Estimates, from a fitted model

Columns: ML-estimated band gap [electron-volts]; ML-estimated formation enthalpy [eV/atom]; ML-estimated thermal expansion coefficient [10⁻⁶ K⁻¹]; ML-estimated highest zone-center phonon frequency [cm-1]; ML-estimated volume per atom [Å³]
K2SrSnSe4, 2.52 -1.34 26.3 242 30.0
dysprosium indium telluride DyInTe₃, 0.94 -0.98 12.3 181 33.8
InAsO4, 4.04 -1.69 6.2 960 12.81
RbSmGeS₄, 3.14 -1.48 17.9 419 26.6
SiP₄Se₅, 2.15 -0.21 20.2 597 25.8
Dy₃Sr₃NbI₆O₂₅, 3.38 -1.85 17.7 824 15.14
calcium yttrium silver selenide CaYAgSe₃, 2.19 -1.67 14.5 207 24.3
CsCuSiSe₃, 2.19 -0.85 23.0 488 28.8
cesium cadmium sulfide Cs₂CdS₂, 3.54 -1.20 23.9 273 34.5
Ba₂As₁.₃₂Sb₀.₆₈S₅, 1.90 -1.24 16.9 408 27.5
Ho₀.₂Y₀.₈B₆O₁₂, 6.72 -2.84 9.6 1536 10.98
AsHoS₄, 2.38 -1.00 11.3 438 23.2
Ga2SeS2, 2.77 -0.95 8.5 383 23.2
Cu₀.₂Cd₀.₈CO₃, 3.56 -1.48 11.0 1564 11.48
Pb3CuTa2O9, 2.43 -2.10 8.5 831 13.44
Ge₀.₂Te₀.₃₅Eu₀.₈Se₀.₆₅, 1.52 -1.77 14.5 181 30.0